Machine-learning estimates, not calculations

Compound & Symmetry & Case & Functional & Result \\
\hline
β-Si3N4 & P63/m & substitutional P on the Si site as a nearest neighbour of Y occupying one Si site & ML-predicted HSE06 & binding energy (positive if they attract) (P_Si(+1) + Y_Si(-1) → P_Si–Y_Si(0)) 0.97 eV \\
C-type Sc2O3 & - & nearest-neighbor pair of interstitial lithium and interstitial fluorine & ML-HSE06 & binding energy (positive if they attract) (Fermi level at the conduction band's bottom) 0.2 eV \\
zinc-blende SiGe & - & extra O atom between lattice sites in the first coordination shell of the Cu_i defect, an ordered alloy & ML-predicted HSE06 & binding energy (positive if they attract) (Cu_i(+1) + O_i(0) → Cu_i–O_i(+1)) 0.33 eV \\
monoclinic HfO2 & P21/c & Ni on Hf's site next to W on Hf's site & ML-estimated HSE06 & neutral complex dissociation energy 4.18 eV \\
rutile GeO2 & - & nearest-neighbor pair of nickel on the germanium site and a sodium atom occupying a germanium site & estimated HSE06 & energy gain upon Na_Ge(-3) + Ni_Ge(-2) → Na_Ge–Ni_Ge(-5) -1.85 eV \\
4H-SiC & P63mc & nearest-neighbor pair of a Fe atom at an interstitial site and a Zn atom occupying a Si site & estimated HSE06 & fixed-charge binding energy (q = 0) 2.13 eV \\
zinc-blende GaAs & F-43m & Sn on Ga's site next to interstitial Co & ML-estimated HSE06 & pair binding energy for a Fermi level at the valence band's top -0.41 eV \\
rutile SnO2 & P42/mnm & In on Sn's site next to P on O's site & ML-HSE06 & binding energy (positive if they attract) (Fermi level at mid-gap) 2.32 eV \\
cubic BN & - & C substituting for N paired with a Fe atom at an interstitial site & surrogate HSE06 & binding energy (positive if they attract) (between neutral defects) 4.7 eV \\
α-Al2O3 & R-3c & Cd on Al's site next to interstitial F & surrogate HSE06 & defect-pair binding energy for Cd_Al(+1) + F_i(+1) → Cd_Al–F_i(+2) 0.12 eV \\
hexagonal La2O3 & - & substitutional Fe on the La site and a single N atom replacing O on neighbouring sites & surrogate HSE06 & binding energy for Fe_La(+2) + N_O(+5) → Fe_La–N_O(+7) 1.01 eV \\
diamond (C) & - & nearest-neighbour configuration of a single Ge atom replacing C and substitutional Na on the C site & surrogate HSE06 & complex binding energy, Ge_C(0) + Na_C(-1) → Ge_C–Na_C(-1) 2.78 eV \\
wurtzite ZnO & - & complex of one Hf atom in place of a host Zn atom and Y on the Zn sublattice at nearest-neighbour separation & estimated HSE06 & E_B (neutral) -0.54 eV \\
cuprite Cu2O & - & K_Cu substitutional defect immediately neighbouring the Be_Cu substitutional defect & ML-HSE06 & binding energy (positive if they attract) (Be_Cu(+1) + K_Cu(0) → Be_Cu–K_Cu(+1)) 0.64 eV \\
alpha-quartz SiO2 & - & As replacing a Si atom next to substitutional B on the Si sublattice & ML-predicted HSE06 & binding energy (positive if they attract) (Fermi level at the valence band's top) 0.01 eV \\
anatase TiO2 & I41/amd & C in place of one O atom paired with a N interstitial & ML-estimated HSE06 & binding energy (positive if they attract) (C_O(+6) + N_i(+1) → C_O–N_i(+7)) 0.14 eV \\
InGaZnO4 & P2/m & Mg on the In site next to Zr at a Zn site, an ordered alloy & ML-estimated HSE06 & binding energy in the neutral charge state 3.2 eV \\
zinc-blende GaSb & - & nearest-neighbour pair of substitutional Sn on the Ga site and Nb occupying one Ga site & ML-HSE06 & binding energy evaluated at the conduction band's bottom 0.03 eV \\
bulk 2H-MoS2 & - & Al_Mo-Al_Mo pair & ML-predicted HSE06 & complex binding energy for total charge -3 -0.35 eV \\
zinc-blende ZnS & - & 1NN complex of a single Cr interstitial with the H_i defect & estimated HSE06 & binding energy (positive if they attract) (between neutral defects) 1.92 eV \\
germanium & - & 1NN complex of substitutional Ga on the Ge site with an interstitial Ge atom & ML-predicted HSE06 & binding energy (positive if they attract) (Ga_Ge(-1) + Ge_i(+2) → Ga_Ge–Ge_i(+1)) 1.13 eV \\
cubic BAs & - & Te occupying one As site directly beside substitutional Si on the B site & ML-HSE06 & energy gain upon Si_B(+1) + Te_As(+1) + 2 e⁻ → Si_B–Te_As(0) -0.25 eV \\
zinc-blende AlAs & F-43m & substitutional Hf on the Al site as a nearest neighbour of Ti at a site normally held by Al & estimated HSE06 & binding energy (positive if they attract) (Hf_Al(+1) + Ti_Al(-1) → Hf_Al–Ti_Al(0)) 0.54 eV \\
3C-GaP & - & Mg on Ga's site next to interstitial Be & ML-estimated HSE06 & binding energy (positive if they attract) (Fermi level at the conduction band's bottom) 0.2 eV \\
β-Ga2O3 & - & Li_Ga-W_Ga pair & surrogate HSE06 & binding energy for Li_Ga(-1) + W_Ga(+3) → Li_Ga–W_Ga(+2) 1.71 eV \\
monoclinic ZrO2 & - & Ge on the Zr sublattice adjacent to In at a site normally held by Zr & ML-HSE06 & Fermi-level-dependent binding energy at the host's own trapped hole's level 0.27 eV \\
silicon & - & Se on Si's site next to interstitial Fe & ML-HSE06 & binding energy (positive if they attract) (Se_Si(0) + Fe_i(0) → Se_Si–Fe_i(0)) 0.57 eV \\
Si2N2O & Cmc2_1, orthorhombic & complex of vanadium at an interstitial site and beryllium incorporated on the silicon sublattice & ML-estimated HSE06 hybrid DFT & E_bind for Fermi level at the conduction band minimum (isolated defects minus complex) -0.65 eV \\
bixbyite Y2O3 & - & interstitial H next to interstitial N & ML-estimated HSE06 & binding energy with the Fermi level at mid-gap 1.07 eV \\
zircon-type HfSiO4 & - & complex of Al at a Hf site and In on the Si site & estimated HSE06 & complex binding energy with E_F at the valence band's top 0.97 eV \\
rock-salt MgO & - & Na_i defect in the first coordination shell of C on the O sublattice & surrogate HSE06 & pair binding energy at total charge +1 0.25 eV \\
wurtzite AlN & - & As occupying one Al site paired with C on the Al sublattice at nearest-neighbour distance & ML-predicted HSE06 & complex binding energy, As_Al(-2) + C_Al(-1) → As_Al–C_Al(-3) 2 eV \\